Predictions of a model fitted to DFT for known or invented materials (not calculations)

* glassy La$_{0.32}$Si$_{0.68}$ (mass density 2.332 g cm⁻³): ML-r²SCAN+rVV10 (remark: a learned potential made the glass) formation energy -0.39 eV atom⁻¹
* amorphous Al40B23Hf23Ni14 oxide: ML-r²SCAN+rVV10 (remark: a learned potential made the glass) formation energy -3.06 eV atom⁻¹
* glassy Ge$_{0.82}$Zn$_{0.1}$Ba$_{0.08}$O$_{1.82}$: ML-r²SCAN+rVV10 (remark: a learned potential made the glass) formation energy -1.81 eV atom⁻¹
* glassy Si$_{0.14}$Te$_{0.51}$Se$_{0.35}$: ML-r²SCAN+rVV10 (remark: a learned potential made the glass) formation energy -0.08 eV atom⁻¹